{"compound": "Ag6ZrWS8", "space_group": "F-43m", "method": "ML-r2SCAN", "sum of infrared (IR) band intensities [km/mol]": 1320}
{"compound": "barium orthostannate (Ba2SnO4)", "space_group": "P-3m1, No. 164", "method": "ML-r2SCAN", "sum of infrared (IR) band intensities [km/mol]": 4709}
{"compound": "Li6CuGa4O10", "space_group": "P-1", "method": "ML-r2SCAN and HSE06", "sum of infrared (IR) band intensities [km/mol]": 12136}
{"compound": "TlAl2Cr3Se8", "space_group": "R3m, No. 160", "method": "ML-r2SCAN and PBEsol+U", "sum of infrared (IR) band intensities [km/mol]": 3081}
{"compound": "Ga7InAs8", "space_group": "F-43m, No. 216", "method": "ML-r2SCAN", "sum of infrared (IR) band intensities [km/mol]": 3363}
{"compound": "RaTi6O13", "space_group": "P-1, No. 2", "method": "ML-r2SCAN", "sum of infrared (IR) band intensities [km/mol]": 35670}
{"compound": "BaHoScTe4", "space_group": "I4_1/a, No. 88", "method": "ML-r2SCAN+rVV10 and r2SCAN", "sum of infrared (IR) band intensities [km/mol]": 1815}
{"compound": "NiBO3", "space_group": "P-1, No. 2", "method": "ML-r2SCAN+U and HSE06", "sum of infrared (IR) band intensities [km/mol]": 4836}
{"compound": "LiHg2PS4", "space_group": "Pmn2_1, No. 31", "method": "ML-r2SCAN+rVV10 and r2SCAN", "sum of infrared (IR) band intensities [km/mol]": 3185}
{"compound": "ZnLa2SnN4", "space_group": "I-42m, No. 121", "method": "ML-r2SCAN", "sum of infrared (IR) band intensities [km/mol]": 10509}
{"compound": "α-beryllium sulfate", "method": "ML-r2SCAN", "sum of infrared (IR) band intensities [km/mol]": 4938}
{"compound": "AlInAg8H14", "space_group": "Pnma, No. 62", "method": "ML-r2SCAN", "sum of infrared (IR) band intensities [km/mol]": 20878}